Machine-learning estimates, not calculations

monoclinic HfO2 (P21/c), interstitial O beside a B atom occupying a Hf site | surrogate HSE06 | binding energy (positive if they attract) (B_Hf(0) + O_i(+1) → B_Hf–O_i(+1)) 1.86 eV
4H-SiC, sulfur in place of one carbon atom next to a titanium atom occupying a carbon site | estimated HSE06 | binding energy with pair and constituents neutral 0.51 eV
α-Al2O3 (R-3c), Li on Al's site next to interstitial Mn | surrogate HSE06 | binding energy of the pair in charge state +2 3.22 eV